Estimates from a network trained on simulations for known or invented materials (not calculations):

ML-r2SCAN meta-GGA gives Na4Al3Si3O12 (space group P-43n) (remark: without LO-TO splitting) a highest Γ-point phonon frequency of 1090 cm⁻¹.